Please note that all values here are machine-learned estimates of the indicated method's results, not actual calculations or measurements. Some random noise has been added.

In this work, the relaxed separation work for the Sn(100)/Mo<sub>2</sub>N(101) (anti-anatase structure) junction incorporating an amount of oxygen equivalent to 3/4 ML (remark: this method has passed no lab check, and failed one on pairs that react) at the estimated r2SCAN+rVV10 level is 1.30 J/m2.
The relaxed work of separation obtained with estimated DFT (r2SCAN) for a film of Li(110) on ZrN(001) (rock salt structure) with a sheet density of 8.6e14 nitrogen atoms per cm² at the interface (remark: not checked against measurements) is 2.24 J/m2.
In this work, the work of separation (relaxed separated slabs minus the joined interface, per unit area, with the impurity on its preferred side) for a layer of Cu(111) on a substrate of Ta-terminated Ta<sub>2</sub>N(0001) (ε-Fe2N structure) with chlorine at 6.9 atoms per nm² sandwiched between them (remark: not checked against measurements) at the estimated DFT (r2SCAN) level is 0.13 J/m2.
For a system consisting of the interface between Pb(111) and Si-terminated RuSi(111) (caesium chloride structure) containing chlorine at 0.56 monolayer coverage (remark: not checked against measurements), the estimated DFT (r2SCAN) relaxed film-substrate work of separation is 0.26 J/m2.
The estimated DFT (r2SCAN) data give the film-substrate work of separation (including relaxation, with the impurity remaining on the surface where it is more stable) for a layer of Ta(110) on a substrate of HfO<sub>2</sub>(101) (tetragonal zirconia structure) with a sheet density of 5.9e14 hydrogen atoms per cm² sandwiched between them (remark: not checked against measurements) as 0.96 J/m2.
With the estimated DFT (r2SCAN) functional, the work of separation after relaxation for Sn(100) on ZnWO<sub>4</sub>(010) (wolframite structure) with 3.3 atoms of sulfur per square nanometre trapped beneath the film (remark: not checked against measurements) works out to 0.16 J/m2.
Density functional theory with estimated r2SCAN+rVV10 puts the work of adhesion (energy per area to part the interface into relaxed surfaces, leaving the impurity where the energy is lower) for an overlayer of Al(111) on Hf-terminated HfB<sub>2</sub>(0001) (aluminium diboride structure) with fluorine at an areal density of 3.4 nm^-2 at the buried interface (remark: this method has passed no lab check, and failed one on pairs that react) at 2.1 J/m2.
Note that the estimated r2SCAN+rVV10 work of separation for Pt(111)/Li<sub>2</sub>O(111) (antifluorite structure) with chlorine at a coverage of 0.56 ML between film and substrate (remark: this method failed a lab check: a work of adhesion's change between two substrates) is 0.9 J/m2.
Question: For Ru(0001)/B-terminated ScB<sub>2</sub>(11-21) (aluminium diboride structure) with oxygen at a coverage of 0.60 ML between film and substrate (remark: not checked against measurements), what is the relaxed adhesion energy (work per area to split the interface, minimized over which surface keeps the impurity) in estimated DFT (r2SCAN)? Answer: about 1.1 J/m2.
The estimated r2SCAN+rVV10 relaxed adhesion energy (work per area to split the interface, minimized over which surface keeps the impurity) for Sb(0001) bonded to Ta<sub>2</sub>O<sub>5</sub>(100) (B-type pentoxide structure) with oxygen at a coverage of 0.43 ML in between (remark: this method failed a lab check: a work of adhesion's change between two substrates) is 0.8 J/m2.
Modelling the Pb(111)/Ti-terminated Ti<sub>5</sub>Si<sub>3</sub>(10-11) (Mn5Si3 structure) boundary decorated with 11.5 atoms/nm² of hydrogen (remark: not checked against measurements) with estimated DFT (r2SCAN), one finds that the relaxed work of separation (impurity left on the energetically preferred surface) is 0.7 J/m2.
Turning to an interface holding titanium at 4.9 atoms per nm² between Be(0001) and NiSi<sub>2</sub>(110) (fluorite structure) (remark: this method has passed no lab check, and failed one on pairs that react), the estimated r2SCAN+rVV10 interfacial work of separation (both surfaces relaxed, impurity retained by the one that binds it more strongly) amounts to 2.44 J/m2.
For the relaxed film-substrate work of separation for Sb(0001) on GaN(11-20) (wurtzite structure) with an amount of carbon equivalent to 1.29 ML where the two meet (remark: not checked against measurements), the estimated DFT (r2SCAN) value is 0.1 J/m2.
We consider Zn(0001) bonded to Ta<sub>2</sub>C(01-12) (anti-CdI2 structure) with 1/3 ML of boron in between (remark: not checked against measurements), for which the estimated DFT (r2SCAN) relaxed separation energy per unit area is 2.2 J/m2.
For reference, the estimated DFT (r2SCAN) relaxed interfacial work of separation for the Pd(001)/MoO<sub>2</sub>(100) (tugarinovite structure) stack with 8.5 atoms/nm² of nitrogen between the layers (remark: not checked against measurements) is 0.0 J/m2.
